Estimates, from a fitted model

# ML-estimated thermal conductivity κ [W/(m K)]; ML-estimated isotropic shear modulus [gigapascals]; ML-estimated volume per atom [Å³]
Sr3Nd2V2O11 | 1.87, 43, 15.06
InAl3As4 | 10.8, 38, 23.8
MgSi0.8Ti0.2N2Yb0.02O0.03 | 8.6, 90, 11.07
Cs3In0.4Ga0.6P2 | 0.67, 8, 37.1
Fe2PSe4 | 2.73, 18, 21.7
Pb0.9Sn0.1S | 1.09, 28, 26.0
Mn3Ge2Te6 | 1.60, 15, 27.6
Rb2Cr6Ni2Se3O21 | 3.21, 41, 13.25
Er2Cd12As7 | 1.08, 25, 23.6
NdInS3 | 1.14, 31, 22.2
CaHgAsHO5 | 1.76, 29, 12.58
NdFeTcO5 | 2.84, 53, 12.47
AgP2ICl6 | 0.62, 5.3, 28.0
Er2Ce2O7 | 5.5, 78, 13.76
SrPd5P3 | 13.6, 44, 16.42
SBr2 (sulfur dibromide) | 1.50, 5.6, 31.0